These calculated values have been blurred a little, so none is exact

* monoclinic zirconium(IV) oxide (P2₁/c, #14), C-C pair (C_O–C_O): approximate HSE06 (remark: C_O–C_O(+6) may not be converged; a level of C_O–C_O may be missing) transition level above valence band (+6/+4) 1.48 eV
* alpha-Al2O3 (R-3c), Ga on Al's site next to a vacancy of Al: approximate HSE06 (remark: Ga_Al–v_Al can rearrange into a lower defect) transition level above valence band (-1/-2) 1.47 eV
* HfO2 (Pca21), C on O's site: approximate HSE06 transition level above valence band (+2/+1) 2.82 eV
* 2H-tungsten(IV) sulfide, vacancy-O pair (Va_S–O_S): approximate HSE06 transition level above valence band (0/-1) 1.14 eV
* diamond cubic Si (Fd-3m), Zn on Si's site: approximate HSE06 transition level above valence band (-1/-2) 0.22 eV
* bixbyite yttrium sesquioxide, H-Si pair (Hᵢ–Si_Y): approximate HSE06 (remark: Si_Y–H_i(-2) has rearranged away from the named sites) transition level above valence band (0/-2) 5.07 eV
* α-quartz silicon(IV) oxide (P3₂21, #154), vacancy-F pair (Va_O–F_O): approximate HSE06 transition level above valence band (0/-1) 5.14 eV
* α-quartz GeO2 (P3121), F on O's site next to interstitial H: approximate HSE06 (remark: F_O–H_i(-2) has rearranged away from the named sites; the host may rearrange around F_O–H_i(-2); at or just beyond a band edge in HSE06) transition level above valence band (0/-2) 5.85 eV
* BN (F-43m), C on B's site next to a vacancy of N: approximate HSE06 (remark: C_B–v_N(-2) can rearrange into a lower defect; the host may rearrange around C_B–v_N(-2); C_B–v_N can rearrange into a lower defect) transition level above valence band (0/-2) 5.1 eV
* zircon-type hafnium(IV) silicate, Si-Al pair (Si_Hf–Al_Si): approximate HSE06 (remark: Al_Si–Si_Hf(+1) can rearrange into a lower defect; Al_Si–Si_Hf can rearrange into a lower defect; the host may rearrange around Al_Si–Si_Hf(+1)) transition level above valence band (+1/0) 0.76 eV
* cubic diamond (carbon), vacancy (Va_C): approximate HSE06 transition level above valence band (-1/-2) 4.48 eV
* GaN (gallium mononitride), Li-Ge pair (Li_Ga–Ge_Ga): approximate HSE06 transition level above valence band (+1/0) 0.53 eV